Machine-learning estimates, not calculations

{"compound": "HfO2", "space_group": "Pca21", "system": "Li on Hf's site next to Ta on Hf's site", "method": "ML-estimated HSE06", "binding energy (positive if they attract) (Li_Hf(0) + Ta_Hf(+1) → Li_Hf–Ta_Hf(+1)) [eV]": 0.37}